Surrogate-model predictions

| formula | space group | case | method | result |
|---|---|---|---|---|
| θ-Al2O3 | - | nearest-neighbor pair of a Mn atom occupying an Al site and As at an O site | ML-estimated HSE06 | energy gain upon As_O(+1) + Mn_Al(+1) → As_O–Mn_Al(+2) 1.04 eV |
| beta-Si3N4 | - | B on Si's site next to Ga on Si's site | ML-estimated HSE06 | binding energy of the -2 complex -0.53 eV |
| monoclinic ZrO2 | - | Sb on Zr's site next to interstitial H | ML-estimated HSE06 | binding energy for Sb_Zr(+1) + H_i(+1) → Sb_Zr–H_i(+2) -0.08 eV |
| wurtzite AlN | - | Hf on Al's site next to interstitial Mn | surrogate HSE06 | defect-pair binding energy for Hf_Al(+1) + Mn_i(+1) → Hf_Al–Mn_i(+2) -0.21 eV |
| zinc-blende CdTe | F-43m | complex of a La atom occupying a Cd site and Zr in place of one Cd atom | ML-estimated HSE06 | binding energy for E_F pinned at mid-gap -0.45 eV |
| diamond-cubic Ge | - | vacancy on the germanium site next to an extra, interstitial chromium atom | ML-estimated HSE06 | binding energy when E_F lies at the conduction band's bottom 2.5 eV |
| h-BN | P63/mmc | complex of the Sb-on-B substitution and the N vacancy at nearest-neighbour separation | surrogate HSE06 | E_B (neutral) 4.82 eV |
| anatase TiO2 | I41/amd | Na occupying one Ti site immediately neighbouring a single Na atom replacing Ti | surrogate HSE06 | complex binding energy, Na_Ti(0) + Na_Ti(+1) → Na_Ti–Na_Ti(+1) 0.91 eV |